Estimated by a model fitted to DFT

At the estimated HSE06 level, Al on Hf's site next to a vacancy of Hf in baddeleyite-type HfO2 (remark: shallow levels aren't counted) shows an energy of the -1/-3 transition above the valence band top of 2.05 eV.
According to ML-estimated HSE06, Sn at a site normally held by Ge immediately neighbouring substitutional As on the O site in rutile GeO2 has a binding energy of the neutral pair of -0.07 eV.
According to estimated HSE06, fluorine replacing an oxygen atom next to a Na_i interstitial in α-quartz SiO2 has a complex binding energy with E_F at the conduction band's bottom of 0.1 eV.
According to estimated HSE06, Fe on Ga's site next to Ti on Ga's site in beta-Ga2O3 (C2/m) has a complex binding energy, Fe_Ga(0) + Ti_Ga(0) → Fe_Ga–Ti_Ga(0) of 0.29 eV.
According to ML-r2SCAN, Na_Si bound to a nearest-neighbour Si vacancy in fluorite-type CoSi2 has a migration barrier of 2.34 eV.
According to ML-estimated HSE06, Al on Sn's site next to Ni on Sn's site in rutile SnO2 (P42/mnm) has a complex binding energy with E_F at mid-gap of 0.19 eV.
According to ML-HSE06, the Be_Si-Ni_i pair in 3C-SiC (F-43m) has a fixed-charge binding energy for Be_Si(-1) + Ni_i(+1) → Be_Si–Ni_i(0) of 2.41 eV.
According to ML-estimated HSE06, Ag on Mg's site next to N on O's site in rock-salt MgO has a binding energy (positive if they attract) (Ag_Mg(-1) + N_O(-1) → Ag_Mg–N_O(-2)) of -0.34 eV.
According to estimated HSE06, the 1NN complex of the Zr-on-Ga substitution with interstitial F in alpha-GaN has a binding energy of the complex formed via Zr_Ga(+1) + F_i(0) → Zr_Ga–F_i(+1) of 0.6 eV.
According to ML-r2SCAN, interstitial Al atoms [+3] in InP (zinc-blende) has a migration barrier of 1.57 eV.
At the surrogate r2SCAN level, Cu_N bound to a nearest-neighbour N vacancy in ZrN (Fm-3m) (rock-salt) shows a migration enthalpy of 3.79 eV.
At the estimated r2SCAN level, the 0 state of Pd(i) in Sc2O3 (Ia-3) (bixbyite) shows a migration energy of 1 eV.
At the ML-predicted HSE06 level, the La_Al-Li_Al pair in wurtzite AlN (P63mc) shows an energy released by the reaction La_Al(0) + Li_Al(-1) → La_Al–Li_Al(-1) of 0.54 eV.
According to surrogate HSE06, a nearest-neighbor pair of a Be atom at an interstitial site and Sn on the C site in diamond (remark: shallow levels aren't counted) has a +1/0 thermodynamic level (from VBM) of 3.21 eV.
According to ML-HSE06, a complex of a H_i interstitial and an extra, interstitial O atom in zinc-blende GaAs (F-43m) has a binding energy in the neutral charge state of 0.46 eV.
At the surrogate HSE06 level, Li at a site normally held by Zr and substitutional Nb on the Zr site on neighbouring sites in monoclinic ZrO2 shows a binding energy (positive if they attract) (Li_Zr(-3) + Nb_Zr(-1) → Li_Zr–Nb_Zr(-4)) of -0.47 eV.
According to surrogate HSE06, a complex of substitutional Zr on the B site and a single Si atom replacing N at nearest-neighbour separation in bulk hexagonal BN has a pair binding energy (Si_N(+1) + Zr_B(+1) → Si_N–Zr_B(+2)) of -0.05 eV.
According to ML-HSE06, interstitially diffusing Al in charge state +1 in Hf0.5Zr0.5O2 in hafnia's polar orthorhombic form, with Hf and Zr in alternate (001) planes has a migration enthalpy of 2.01 eV.
According to surrogate HSE06, Ti on the La site paired with a Mn atom at an interstitial site in hexagonal La2O3 (remark: shallow levels aren't counted) has a +1/0 transition level relative to the CBM (downward) of 1.55 eV.
At the ML-r2SCAN level, N-site K with an adjacent N vacancy in rock-salt TiN shows a migration enthalpy of 3.25 eV.
According to surrogate r2SCAN, Zr_B + V_B complex, q = -2 in BAs (zinc-blende) has a migration barrier of 3.78 eV.
According to surrogate HSE06, Lu on Al's site next to a vacancy of As in zinc-blende AlAs has a complex binding energy for total charge +3 of 0.6 eV.
According to estimated HSE06, the Be_Si-Br_N complex in β-Si3N4 (P63/m) (remark: shallow levels aren't counted) has a +1/0 charge-state transition energy above the VBM of 0.35 eV.
At the ML-predicted HSE06 level, a single Cl atom replacing Si next to the Be_i defect in diamond cubic Si (Fd-3m) shows a binding energy of the complex formed via Cl_Si(+2) + Be_i(0) → Cl_Si–Be_i(+2) of 1.32 eV.